V2CrIr9 in P4/mmm | ML-r2SCAN+D4 | formation energy: -0.42 eV/atom
amorphous Al65N35 | ML-r²SCAN (remark: a learned potential made the glass) | formation energy: -0.91 eV/atom
Hf2Ta3N5 in C2/c | ML-GGA-PBEsol | shear modulus: 182 GPa
Hf in P6/mmm, dilute Si solute | ML-r²SCAN | heat of solution from its element: -0.58 eV